# Values estimated by a neural network (not simulated directly)

[ML-HSEsol] HgCu2F6 in Pc, monoclinic: magnetisation = 0.002 T
[ML-r²SCAN+U+rVV10] AgCuMnCl4 in Imma, orthorhombic: magnetisation = 0.005 T